Estimates from a network trained on simulations for materials that may not exist (not calculations):

ML-HSE06 + spin-orbit coupling run on Si₀.₅₉₃₇₅Ni₀.₂₈₁₂₅Zn₀.₁₂₅–Si₀.₅₃₁₂₅Ge₀.₄₆₈₇₅ heterointerface, pseudomorphic on Si₀.₅Ge₀.₅(001) (remark: this method failed a lab check) finished: VBM of Si₀.₅₉₃₇₅Ni₀.₂₈₁₂₅Zn₀.₁₂₅ relative to Si₀.₅₃₁₂₅Ge₀.₄₆₈₇₅ = -0.28 eV
ML-HSE06 + spin-orbit coupling run on In0.0625Al0.9375N/ZnO on GaN(10−10) (remark: this method failed a lab check) finished: VBM of In₀.₀₆₂₅Al₀.₉₃₇₅N relative to ZnO = -0.58 eV